# ML estimates for real and hypothetical materials (not calculations)

When melt-quenched amorphous Nb2O5-La2O3 (molar ratio 82:18) is calculated with ML-r2SCAN with HSE06's shift (remark: a learned potential made the glass; this method failed a lab check), the predicted optical band gap (Tauc) is 4.27 eV.
When CuPd(110) on Ni2Si(100) (Co2Si structure) is calculated with ML-r2SCAN+rVV10 (remark: this method failed a lab check), the W_sep is 3.48 J/m^2.
We ran ML-r2SCAN with HSE06's shift on melt-quenched amorphous SiO2-doped ZrO2 (5 mol% SiO2) (remark: a learned potential made the glass; this method failed a lab check) and found that its predicted optical band gap (Tauc) is 5.09 eV.
When Pd(001) bonded to Ta2O5(110) (B-type pentoxide type) is calculated with ML-r2SCAN+rVV10 with HSE06 band edges, the n-SBH is 2.34 eV.
We ran ML-r²SCAN on cubic Mo7N24 (space group Im-3m, cubic) and found that its αV/3 at 300 K is 8.0 10⁻⁶/K.
When LuSi on a β-Ga2O3(100) substrate is calculated with ML-r2SCAN with HSE06 band edges (remark: this method failed a lab check), the n-SBH is 0.01 eV.
When the (105) surface of tetragonal Ce4Th2Ti3O6 (space group I4/mmm, tetragonal) is calculated with ML-GGA-PBEsol, the vacuum work function is 2.82 eV.
We ran ML-r²SCAN on monoclinic Zr4Pt2Si4Sn (space group P2/m, monoclinic) and found that its unscreened plasma frequency is 2.67 eV.
When NbSn2 on an AlGaN2(10-10) substrate is calculated with ML-r²SCAN, the interface energy per unit area is 1.63 J/m^2.
When the (100) surface of orthorhombic Bi4IBr3O4 (space group Pnma, orthorhombic) (from the bulk band edges) is calculated with ML-r2SCAN+rVV10, the VBM depth below vacuum is 6.70 eV.
We ran ML-r²SCAN on the (11-20) surface of LaFeO3 (space group P63cm) and found that its VBM depth below vacuum is 4.73 eV.
We ran ML-HSE on BaSrOF2 (space group P3m1) and found that its predicted energy band gap is 4.94 eV.
When Ag(001) on KMgF3(110) (cubic perovskite structure) is calculated with ML-r2SCAN+rVV10 (remark: this method failed a lab check), the W_sep is 0.46 J/m^2.
When AlSb0.875P0.125/Ga0.0625In0.9375P grown on Zn0.125Cd0.875Te(001) is calculated with ML-HSE06 with spin–orbit coupling (remark: this method failed a lab check), the valence-band edge of AlP0.125Sb0.875 above that of In0.9375Ga0.0625P is 0.24 eV.
We ran ML-r2SCAN+rVV10 on the (111) surface of orthorhombic ZrNbGa4 (space group Cmcm, orthorhombic) and found that its surface energy per unit area is 1.63 J/m^2.
When the (1-11) surface of triclinic C30H28N4 (space group P-1, triclinic) (from the bulk band edges) is calculated with ML-r²SCAN, the VBM depth below vacuum is 5.30 eV.
We ran ML-r²SCAN on Zn on a ZnO(10-10) substrate and found that its interface energy per unit area is 0.80 J/m^2.
We ran ML-r2SCAN+rVV10 on Pd(001) on Mo2N(001) (anti-anatase structure) (remark: this method failed a lab check) and found that its W_sep is 3.75 J/m^2.
When the (11-20) surface of rhombohedral Sb3P4IrO16 (space group R3m, rhombohedral) (from the bulk band edges) is calculated with ML-HSE, the VBM depth below vacuum is 7.26 eV.
When monoclinic KRbBr2Cl2F22 (space group C2/c, monoclinic) is calculated with ML-r²SCAN, the shear modulus is 4.87 GPa.
When melt-quenched amorphous Si0.67Ti0.29Ta0.04O1.68N0.23 is calculated with an ML model of a learned potential, the mass density is 2.91 g/cm^3.
When a NiSi2(111) contact to YTaO4(010), coincidence cell 2 is calculated with ML-r2SCAN+rVV10 with HSE06 band edges (remark: this method failed a lab check), the n-SBH is 0.63 eV.
When Hf2Sc5Ti5Zn8 (space group Pmma) is calculated with ML-r²SCAN, the bulk modulus B is 96 GPa.
We ran ML-r²SCAN on melt-quenched amorphous SiO2-TiO2-Ta2O5-Sc2O3 (molar ratio 44.8:40.2:7.5:7.5) (remark: a learned potential made the glass) and found that its form. energy is -3.02 eV/atom.